Properties predicted by machine learning for real and hypothetical materials

- Ti3CrNi12 (space group P4/mmm): ML-r2SCAN width of the hyperbolic region 0.000 eV
- R-3m SrCN2(01-12) on P63/mmc CaIn2P2(10-10): ML-r2SCAN+rVV10 potential step due to the interface dipole -1.16 eV
- SrCa₃Sc₄Sn₄O₂ (space group No. 1): ML-r2SCAN Im ε_inter at ħω = 1.5 eV 13.1
- Zn₈Co₅Sn₂Pt₁₀ (space group No. 10): ML-r2SCAN mean sound velocity vm 2.40 km s⁻¹
- Ca₂PdIr (space group No. 11): ML-r2SCAN Im ε_inter at ħω = 3 eV 11.7
- SnV2CS2 (space group P-3m1): ML-r2SCAN CIE L* 75.9
- ZrTi₂Mo₃ (space group No. 123): ML-r2SCAN bulk resistivity × electron mean free path 6.23 ×10⁻¹⁶ Ω m²
- ClCuSc₂O₄ (space group No. 187): ML-r2SCAN highest piezoelectric d constant for shear deformation 2.10 pC/N
- TeIr12Se3 (space group P3m1), (11-20) surface: ML-r2SCAN average surface stress (fxx + fyy)/2 (positive in tension) 1.54 N/m
- KScO₂ (space group No. 194): ML-r2SCAN shifted to the HSE06 gap 589 nm refractive index 1.88
- Cs₂BaAg₂F₇ (space group No. 15), neutral silver vacancy defect, Ag-rich limit: ML-r2SCAN ΔEf without atomic relaxation 1.89 eV
- Ca₃TiGa₃N₈ (space group No. 166): ML-r2SCAN D_calc 4.38 g/cm^3
- K₂YPuO₆ (space group No. 139): ML-r2SCAN energetic preference for ferromagnetism over the lowest-lying alternative ordering -3 meV per magnetic atom
- Ba₂LaHg₄B₄N₄ (space group No. 156): ML-r2SCAN cohesive energy 4.61 eV atom⁻¹
- Ni3ZnGa12 (space group P-4): ML-r2SCAN Re(ε) at 633 nm -16.2
- Co₂FeSbO₆ (space group No. 14), temp. 300 K: ML-r2SCAN+U percentage of lattice thermal conductivity from wave-like tunnelling 11.2
- Li₃V₄W₃S₁₄ (space group No. 174): ML-r2SCAN cohesive energy 4.84 eV atom⁻¹
- Sc₄SiSbTe₂ (space group No. 10): ML-r2SCAN smallest principal Drude plasma energy ħω_p 3.01 eV
- Mg5In (space group Cmmm): ML-r2SCAN D_calc 2.86 g/cm^3
- ZrIn₃Ag₃Mo₆O₂₆ (space group No. 139), temp. 300 K: ML-r2SCAN lattice heat conductivity 1.11 W/(m K)
- AgPdBiS3 (space group P212121): ML-r2SCAN+rVV10 hole density-of-states effective mass 2.77 m0
- Sr₇H₁₂F₂ (space group No. 4): ML-r2SCAN+SOC spin splitting of the conduction band 0.3 meV
- NiPt₂Se₆ (space group No. 12): ML-r2SCAN+rVV10 reflectivity (550 nm) 45.2 %
- Au₃Sn₂Si₃P₆ (space group No. 217): ML-r2SCAN polaron-renormalized hole effective mass 0.38 m0